AgBiCs2F6 (space group Fm-3m, #225); ML-r²SCAN; hole mass: 0.92 m_e
AgAlCu6Se11Th3 (space group P-1, #2); ML-r²SCAN; hole mass: 1.41 m_e
C3In2N6 (space group C2/m, #12); ML-r²SCAN; hole mass: 1.44 m_e
FeO5ScTa (space group P21/c, #14); ML-r2SCAN+U; hole mass: 25.3 m_e
HRb2SbSn (space group P21/m, #11); ML-r2SCAN+rVV10; hole mass: 0.57 m_e
Ba6P3As (space group P21/c); ML-r2SCAN+rVV10; hole mass: 3.11 m_e
B4H4K2O9 (space group Pbcn, #60); ML-r²SCAN; hole mass: 16.7 m_e
BeO2Zn (space group I-42d, #122); ML-HSE06 with spin-orbit coupling where it matters, averaged at 300 K, over all directions; mean hole mass in HSE06: 1.66 mₑ
CuHgKS4Sn (space group I-4, #82); ML-HSE06 + spin-orbit coupling; hole mass: 1.24 m_e
RaCaI4 (space group P2/m); ML-r2SCAN+rVV10; hole mass: 1.43 m_e
K8CdZn7As8 (space group P-6m2); ML-r2SCAN+rVV10; hole mass: 0.46 m_e
CuF6Fr2Na (space group C2/c, #15); ML-r2SCAN+U; hole mass: 18.4 m_e
F6PdRb3 (space group P21/c, #14); ML-r²SCAN; hole mass: 20.1 m_e
SrCaZr4O10 (space group C2); ML-r²SCAN; hole mass: 4.0 m_e
BaP2Si (space group C2/c, #15); ML-r2SCAN+rVV10; hole mass: 1.45 m_e
Cr2IO4P (space group P21/c, #14); ML-r2SCAN+U; hole mass: 10.2 m_e